Estimated by a model fitted to DFT

compound & theory & remark & result \\
\hline
boron phosphide (100) deposited on lead telluride (110) & ML-predicted r2SCAN+rVV10 & - & ideal work of separation (W$_{sep}$) 0.9 J/m² \\
YGe$_3$(010) deposited on AlB2-type yttrium disilicide (10$\bar{1}$1) & ML-predicted r2SCAN+rVV10 & - & ideal work of separation (W$_{sep}$) 1.9 J/m² \\
ruthenium dioxide (110) deposited on MgAg(110) & ML-predicted r2SCAN+rVV10 & - & ideal work of separation (W$_{sep}$) 2.76 J/m² \\
I4/mmm MoSi2(101) on Pbcn FeAl3Si2(110) & ML-predicted r2SCAN+rVV10 & - & ideal work of separation (W$_{sep}$) 3.03 J/m² \\
silver indium telluride (110) deposited on tin dioxide (100) & ML-predicted r2SCAN+rVV10 & - & ideal work of separation (W$_{sep}$) 0.68 J/m² \\
terbium monotelluride (100) deposited on palladium monosilicide (101) & ML-predicted r2SCAN+rVV10 & - & ideal work of separation (W$_{sep}$) 1.57 J/m² \\
barium stannate (100) deposited on ThCu$_2$P$_2$(0001) & ML-predicted r2SCAN+rVV10 & - & ideal work of separation (W$_{sep}$) 1 J/m² \\
CaTi$_2$O$_4$(001) deposited on aluminum fluoride (01$\bar{1}$2) & ML-predicted r2SCAN+rVV10 & this method failed a lab check: work of separation & ideal work of separation (W$_{sep}$) 1.23 J/m² \\
P-62m Pd2Si(11-21) on P4/mmm MnPt(101) & ML-predicted r2SCAN+rVV10 & - & ideal work of separation (W$_{sep}$) 3.07 J/m² \\
iridium(110) deposited on Nb$_3$S$_4$(10$\bar{1}$0) & ML-predicted r2SCAN+rVV10 & - & ideal work of separation (W$_{sep}$) 2.94 J/m² \\
rhombohedral germanium telluride (11$\bar{2}$0) deposited on tetragonal hafnium oxide (001) & ML-predicted r2SCAN+rVV10 & - & ideal work of separation (W$_{sep}$) 0.36 J/m² \\
copper(111) deposited on nickel bromide (0001) & ML-predicted r2SCAN+rVV10 & this method failed a lab check: work of separation & ideal work of separation (W$_{sep}$) 0.36 J/m² \\
ThGe(100) deposited on AgLaOS(102) & ML-predicted r2SCAN+rVV10 & this method failed a lab check: work of separation & ideal work of separation (W$_{sep}$) 1.23 J/m² \\
niobium(110) on a niobium pentoxide (100) substrate & ML-predicted r2SCAN+rVV10 & this method failed a lab check: a work of adhesion's change between two substrates & separation work 3 J/m² \\
trinickel silicide (100) deposited on ThNi$_2$(0001) & ML-predicted r2SCAN+rVV10 & - & ideal work of separation (W$_{sep}$) 4.53 J/m² \\
P63/mmc Tb(10-11) on Fm-3m DyH2(111) & ML-predicted r2SCAN+rVV10 & - & ideal work of separation (W$_{sep}$) 1.61 J/m² \\